A machine-learned model estimated all of the following values to approximate the stated functional; they are not calculations or measurements. Some random noise has been added.

With exchange and correlation described by ML-predicted r2SCAN+rVV10, the relaxed film-substrate work of separation for Cr(110) on Na2O(111) (antifluorite structure) with 8.7 atoms of F per square nanometre trapped beneath the film (remark: this method failed a lab check: a work of adhesion's change between two substrates) is 0.6 J/m2.
The ML-predicted r2SCAN+rVV10 relaxed film-substrate work of separation for bixbyite-type Sc2O3(110) coated with Ta(110), with B impurities at 4.4e14 cm⁻² at the boundary (remark: this method failed a lab check: a work of adhesion's change between two substrates) is about 1.9 J/m2.
As for Cu(001) on TaN-ended ε-Fe2N-type Ta2N(-12-11) with 6.9e14 H atoms per square centimetre trapped beneath the film (remark: this method has passed no lab check, and failed one on pairs that react), the relaxed interfacial work of separation with ML-predicted r2SCAN+rVV10 comes out at 2.4 J/m².
The ML-predicted r2SCAN prediction for the relaxed separation work of an overlayer of Mo(110) on Nb2O5(111) (B-type pentoxide structure) with a sheet density of 6.0e14 H atoms per cm² at the buried interface (remark: not checked against measurements) is 0.88 J/m2.
With the ML-predicted r2SCAN+rVV10 functional, the relaxed separation work for Au(111) on NbSi2(11-21) (C40 structure) with H impurities at 5.2e14 cm⁻² trapped beneath the film (remark: this method has passed no lab check, and failed one on pairs that react) works out to about 1.9 J/m2.
Method: ML-predicted r2SCAN; property: work of adhesion (energy per area to part the interface into relaxed surfaces, leaving the impurity where the energy is lower); structure: an overlayer of Ag(001) on SiO2(111) (α-cristobalite structure) with F impurities at 1.1e15 cm⁻² at the buried interface (remark: not checked against measurements); value: about 0.8 J/m2.
Note that the ML-predicted r2SCAN relaxed separation work (lower of the values for leaving the impurity on the film or on the substrate) for TiN(001) on rhombohedral trifluoride-type AlF3(01-12) with 0.10 ML of Ti between them (remark: not checked against measurements) is about 0.76 J/m².
Estimated relaxed work of separation for the In(101)-on-TaN-ended ε-Fe2N-type Ta2N(11-21) interface carrying 9.8 O atoms per square nanometre (remark: not checked against measurements) (ML-predicted r2SCAN): 0.57 J/m².
The ML-predicted r2SCAN+rVV10 interfacial work of separation (both surfaces relaxed, impurity retained by the one that binds it more strongly) for Pt(001) on lithium niobate-type LiNbO3(11-20) with a sheet density of 1.3e15 Zr atoms per cm² trapped beneath the film (remark: this method failed a lab check: a work of adhesion's change between two substrates) is about 3.8 J/m².
